Machine-learning estimates, not calculations

## hafnon, HfSiO4, arsenic substituting for hafnium beside aluminum in place of one silicon atom
ML-HSE06 results
binding energy (positive if they attract) (Al_Si(0) + As_Hf(+1) → Al_Si–As_Hf(+1)): 0.54 eV

## Hf0.5Zr0.5O2 in hafnia's polar orthorhombic form, with Hf and Zr in alternate (001) planes, Ba on Zr's site next to a vacancy of Hf
ML-HSE06 results
binding energy (attraction positive) for Ba_Zr(0) + v_Hf(-1) → Ba_Zr–v_Hf(-1): 2.31 eV

## InGaZnO4 in P2/m, W_Ga-Li_i complex, an ordered alloy
ML-predicted HSE06 results
remark: shallow levels aren't counted
transition level for +4/+3 relative to the VBM: 1.69 eV

## rhombohedral LaAlO3 in R-3c, Nb on La's site next to Y on Al's site
ML-predicted HSE06 results
energy lowering upon pairing, Nb_La(+1) + Y_Al(0) → Nb_La–Y_Al(+1): 0.38 eV

## wurtzite GaN, Si replacing a N atom next to Zn replacing a Ga atom
ML-predicted HSE06 results
binding energy (positive if they attract) (Si_N(-1) + Zn_Ga(-1) → Si_N–Zn_Ga(-2)): -0.49 eV

## diamond cubic Si in Fd-3m, nearest-neighbour pair of an interstitial Co atom and the Bi-on-Si substitution
estimated HSE06 results
binding energy (positive if they attract) (between neutral defects): 0.24 eV

## 3C-SiC, complex of a P_Si substitution and an extra, interstitial N atom
ML-predicted HSE06 results
binding energy of the 0 complex: 0.99 eV

## monoclinic ZrO2, Y_Zr-O_i pair
surrogate HSE06 results
remark: shallow levels aren't counted
-1/-3 thermodynamic level (from VBM): 2.65 eV